a Pr(0001) contact on Ar(100) was studied in ML-r²SCAN+rVV10 with HSE06 band edges (remark: this method failed a lab check; 4f levels left out), where its Schottky barrier to the conduction band equals 2.3 eV.
Within ML-r²SCAN+rVV10 with HSE06 band edges, an Ir(100) contact on InS(100) (remark: this method failed a lab check) is found to have a Schottky barrier to the conduction band of 0.3 eV.
Within ML-r²SCAN+rVV10 with HSE06 band edges, a Cu(100) contact on NiF2(110) (remark: this method failed a lab check) is found to have a Schottky barrier to the conduction band of 2.5 eV.
Within ML-r²SCAN+rVV10 with HSE06 band edges, a Zr3Si(100) contact on BaS3(100) (remark: this method failed a lab check) is found to have a Schottky barrier to the conduction band of 1.0 eV.
Within ML-r²SCAN+rVV10 with HSE06 band edges, a WB2(0001) contact on CaO2H2(0001) (remark: this method failed a lab check) is found to have a Schottky barrier to the conduction band of 2.1 eV.
a Rh(110) contact on NiSi3P4(102) was studied in ML-r²SCAN+rVV10 with HSE06 band edges (remark: this method failed a lab check), where its Schottky barrier to the conduction band equals 0.5 eV.
Within ML-r²SCAN+rVV10 with HSE06 band edges, Pm-3m FeNi3(100) on Pca21 HfO2(100), fit 4 (remark: this method failed a lab check) is found to have a Schottky barrier to the conduction band of 1.8 eV.
I4/m Ti5Se4(100) on Pna21 BeSiN2(010) was studied in ML-r²SCAN+rVV10 with HSE06 band edges (remark: this method failed a lab check), where its Schottky barrier to the conduction band equals 3.3 eV.